# Predictions of a model fitted to DFT for possibly hypothetical materials (not first-principles results)

Within ML-r2SCAN, Cr2VSi [P42/mmc, tetragonal] is found to have a predicted band gap of 0.00 eV. Within ML-r2SCAN+rVV10, F-43m AlSb(110) on F-43m SiC(100) (remark: this method failed a lab check) is found to have a work of separation of 3.04 J/m². Within ML-LDA, Ag7Pd3 [Im-3m, cubic] is found to have a shear modulus of 45.4 GPa. the LaYO3/BiInO3 heterojunction, pseudomorphic on SrHfO3(001) was studied in an ML model of a dielectric-dependent hybrid+SOC (remark: this method failed a lab check), where its hole barrier from the first layer into the second equals -0.87 eV.